Surrogate-model predictions

{"compound": "tetragonal TaNi2(001) deposited on tetragonal Zr2Ni(110)", "method": "surrogate r2SCAN+rVV10", "interface separation energy [J/m2]": 4.4}
{"compound": "cubic LaSe(100) deposited on tetragonal Sr3Ti2O7(001)", "method": "surrogate r2SCAN+rVV10", "remark": "this method failed a lab check: work of separation", "interface separation energy [J/m2]": 0.8}
{"compound": "P63/mmc NiSb(10-10) on P-3m1 Co2AlSi2(0001)", "method": "surrogate r2SCAN+rVV10", "interface separation energy [J/m2]": 1.5}
{"compound": "Ag(001) on Mo-ended Mo3Si(001) (A15 structure)", "method": "surrogate r2SCAN+rVV10", "remark": "this method has passed no lab check, and failed one on pairs that react", "work of interfacial separation per unit area [J/m2]": 2.4}
{"compound": "tetragonal PaAs2(001) deposited on cubic TaN(100)", "method": "surrogate r2SCAN+rVV10", "interface separation energy [J/m2]": 1.4}
{"compound": "hexagonal C(0001) deposited on rhombohedral CuAlO2(01-12)", "method": "surrogate r2SCAN+rVV10", "remark": "this method failed a lab check: work of separation", "interface separation energy [J/m2]": 0.4}
{"compound": "orthorhombic YCuS2(100) deposited on tetragonal CaHBr(001)", "method": "surrogate r2SCAN+rVV10", "interface separation energy [J/m2]": 0.3}
{"compound": "hexagonal Os(10-10) deposited on tetragonal BaS3(100)", "method": "surrogate r2SCAN+rVV10", "remark": "this method failed a lab check: work of separation", "interface separation energy [J/m2]": 2.8}
{"compound": "Fd-3m YIr2(111) on Fm-3m ZrN(100)", "method": "surrogate r2SCAN+rVV10", "interface separation energy [J/m2]": 2.7}
{"compound": "Pnma Fe3C(110) on P4/mmm MnPd(110)", "method": "surrogate r2SCAN+rVV10", "interface separation energy [J/m2]": 3.4}
{"compound": "P63/mmc Co(10-10) on P63/mmc Ta2AlC(0001)", "method": "surrogate r2SCAN+rVV10", "interface separation energy [J/m2]": 5}
{"compound": "monoclinic TiO(201) deposited on cubic CaSe(100)", "method": "surrogate r2SCAN+rVV10", "remark": "this method failed a lab check: work of separation", "interface separation energy [J/m2]": 0.9}
{"compound": "Fd-3m Ti2C(100) on Pnnm RuAs2(101)", "method": "surrogate r2SCAN+rVV10", "remark": "this method failed a lab check: work of separation", "interface separation energy [J/m2]": 3.5}
{"compound": "cubic CeO2(111) deposited on monoclinic LaVO4(010)", "method": "surrogate r2SCAN+rVV10", "interface separation energy [J/m2]": 0.8}
{"compound": "Im-3m Nb(111) on R-3 BaSnF6(11-20)", "method": "surrogate r2SCAN+rVV10", "remark": "this method failed a lab check: work of separation", "interface separation energy [J/m2]": 2.5}
{"compound": "Au(001) coating on PdCoO2(01−12)", "method": "surrogate r2SCAN+rVV10", "remark": "this method has passed no lab check, and failed one on pairs that react", "work of interfacial separation per unit area [J/m2]": 1.6}